Wherever a method is named below, the value is a machine-learned estimate of what it would give, not a calculation or measurement. Some random noise has been added.

For a system consisting of the fluorine interstitial at the interface of Si (001) with an overlayer of NiGe (MnP type) (remark: an idealized interface), the ML-predicted r2SCAN segregation energy per atom (most stable interface position minus a position inside the semiconductor) is -1.1 eV.
The separation energy per unit area (after relaxation, impurity kept on the side that minimizes the energy) obtained with ML-predicted r2SCAN+rVV10 for the Ta (110)/HfO2 (-111) (baddeleyite structure) interface after the addition of sulfur at a dose of 1.0e15 cm^-2 (remark: this method failed a lab check: a work of adhesion's change between two substrates) is 0.5 J/m^2.
The ML-predicted r2SCAN data give the minimum segregation energy (interface minus semiconductor interior, at the most favourable site) for zinc at an interstitial site at the Si (001) face beneath a layer of Pd (remark: an idealized interface) as about -2.92 eV.
[ML-predicted HSE06] The binding energy (positive if they attract) (between neutral defects) for a vacancy of O next to interstitial S in rutile SnO2 (P42/mnm) is about 5.14 eV.
